Estimates from a network trained on simulations (not calculations):

compound & symmetry & functional & estimated bandgap energy [eV] \\
\hline
Zn$_{8}$IrGa$_{2}$ & Immm & ML-r2SCAN meta-GGA & 0.00 \\
Zr$_{3}$Mn$_{9}$In$_{3}$SnO$_{26}$ & P2$_{1}$/c & ML-r2SCAN meta-GGA & 0.96 \\
MgScInBr$_{6}$ & P312 & ML-r²SCAN+rVV10 & 2.19 \\
Li$_{2}$Ta$_{4}$O$_{11}$ & C2/m & ML-r²SCAN+U+rVV10 & 3.75 \\
TaNi$_{12}$Ga$_{3}$C$_{2}$ & Pn-3m & ML-r2SCAN meta-GGA & 0.00 \\
La$_{2}$TiS$_{5}$ & Pnma & ML-r2SCAN meta-GGA & 1.13 \\
Na2Pa3Ni20As6P6 & P4mm & ML-r2SCAN meta-GGA & 0.00 \\
CaHf2RbN4 & P2/m & ML-r2SCAN meta-GGA & 0.00 \\